crystal  method  remark  electron barrier from the first layer into the second [eV]
KTa0.5Sb0.5O3/K0.5Na0.5TaO3 on SrTiO3(001)  an ML model of a dielectric-dependent hybrid + spin-orbit coupling  this method failed a lab check  -1.07
Ca0.5Pb0.5Zr0.5Sn0.5O3/AgNbO3 heterojunction on a (001) KNb0.75Sb0.25O3 substrate  an ML model of a dielectric-dependent hybrid + spin-orbit coupling  this method failed a lab check  -2.35
β-In0.25Ga1.75O3/β-Al0.25In0.25Ga1.5O3 on β-Al0.5In0.5GaO3(010)  an ML model of a dielectric-dependent hybrid + spin-orbit coupling  this method failed a lab check  0.20
SrHf0.5Zr0.5O3/Pb0.5Ca0.5HfO3 heterojunction on a (001) LaGaO3 substrate  an ML model of a dielectric-dependent hybrid + spin-orbit coupling  this method failed a lab check  -0.24
β-Al1.25In0.5Ga0.25O3/β-AlIn0.25Ga0.75O3 on β-Al0.75Ga1.25O3(−201)  an ML model of a dielectric-dependent hybrid + spin-orbit coupling  this method failed a lab check  0.05
PbTi0.25Zr0.75O3/Na0.5K0.5SbO3 heterojunction on a (001) AgNbO3 substrate  an ML model of a dielectric-dependent hybrid + spin-orbit coupling  this method failed a lab check  -2.47
LaAl0.25Sc0.75O3/KTaO3 on LaGaO3(001)  an ML model of a dielectric-dependent hybrid + spin-orbit coupling  this method failed a lab check  -2.74
SrGe0.75Zr0.25O3/KTaO3 heterojunction on a (001) CaHfO3 substrate  an ML model of a dielectric-dependent hybrid + spin-orbit coupling  this method failed a lab check  -0.85